Machine-learning estimates, not calculations

[estimated HSE06] orthorhombic HfO2 (hafnium oxide) (Pca21), cadmium incorporated on the hafnium sublattice complexed with silicon incorporated on the hafnium sublattice: binding energy (Cd_Hf⁻ + Si_Hf⁰ -> (Cd_Hf-Si_Hf)⁻, > 0 is attractive) = 0.75 eV